crystal, theory, remark, result
interface of In0.125Ga0.875As0.1875Sb0.8125 with InGaP (In fraction 0.6875) (substrate: GaAs(001)), ML-HSE06 with spin–orbit coupling, this method failed a lab check, barrier height for electrons going from In0.125Ga0.875As0.1875Sb0.8125 to In0.6875Ga0.3125P -0.09 eV
interface of In0.5625Al0.25Ga0.1875As with AlGaSb (Al fraction 0.75) (substrate: InP(001)), ML-HSE06 with spin–orbit coupling, this method failed a lab check, barrier height for electrons going from In0.5625Al0.25Ga0.1875As to Al0.75Ga0.25Sb 0.67 eV